Neural-network predictions for real and hypothetical materials:

ML-r2SCAN meta-GGA gives the Ni–In exchange defect in cubic Zr-Ni-In compound ZrNi4In (F-43m) (charge: 0) an E_f (close antisite pair) of 0.94 eV.
ML-r2SCAN+rVV10 predicts that the Ba–Sb exchange defect in orthorhombic Ba3Sb2O (Pbam) (charge: 0) has an E_f (close antisite pair) of 4.11 eV.
ML-r2SCAN meta-GGA predicts that the Ag–Cd exchange defect in monoclinic silver bismuth cadmium oxide Ag3BiCd2O6 (C2/m) (charge: 0) has an E_f (close antisite pair) of 1.49 eV.
ML-r2SCAN meta-GGA gives Ag and Sr on each other's sites in SrAg (Pnma) (charge: 0) an E_f (close antisite pair) of 2.51 eV.
ML-r2SCAN meta-GGA gives the Nb–Bi exchange defect in orthorhombic Nb-Bi compound Nb3Bi2 (Pnma) (charge: 0) an E_f (close antisite pair) of 2.28 eV.
ML-r2SCAN meta-GGA predicts that the In–Rh exchange defect in tetragonal Rh-Pt-In compound RhPtIn4 (P4/mmm) (charge: 0) has an E_f (close antisite pair) of 2.12 eV.
ML-r2SCAN meta-GGA gives the Ca–Ti exchange defect in orthorhombic calcium magnesium titanium oxide CaMg2Ti2O7 (Imm2) (charge: 0) an E_f (close antisite pair) of 2.37 eV.
ML-r2SCAN meta-GGA gives the Pd–Rb exchange defect in trigonal rubidium palladium selenide RbPd2Se3 (P-3m1) (charge: 0) an E_f (close antisite pair) of 3.09 eV.
ML-r2SCAN meta-GGA gives Al and Ge on each other's sites in Fe2Al5Ge3 (Cm) (charge: 0) an E_f (close antisite pair) of 0.15 eV.
ML-r2SCAN meta-GGA predicts that the Ir–Au exchange defect in tetragonal Au9O2Ir (P4/mmm) (charge: 0) has an E_f (close antisite pair) of 0.25 eV.
ML-r2SCAN meta-GGA gives the Pt–Sr exchange defect in monoclinic Sr-Mg-Pt compound Sr8MgPt2 (C2/m) (charge: 0) an E_f (close antisite pair) of 2.78 eV.
ML-r2SCAN meta-GGA gives Ba and Fe on each other's sites in Ba7FeTi8O24 (I4mm) (charge: 0) an E_f (close antisite pair) of 2.89 eV.
ML-r2SCAN meta-GGA predicts that Mn and Mg on each other's sites in Mn2MgGeS4 (Pmn21) (charge: 0) has an E_f (close antisite pair) of -0.02 eV.
ML-r2SCAN meta-GGA gives the Ba–Sb exchange defect in rhombohedral Ba3Li2Sb13Te13 (R3m) (charge: 0) an E_f (close antisite pair) of 0.94 eV.
ML-r2SCAN+rVV10 predicts that the P–Sb exchange defect in cubic In8SbP7 (F-43m) (charge: 0) has an E_f (close antisite pair) of -0.31 eV.
ML-r2SCAN meta-GGA gives the Sr–Y exchange defect in trigonal Sr-Y-Zn compound Sr3YZn4 (P3m1) (charge: 0) an E_f (close antisite pair) of 0.03 eV.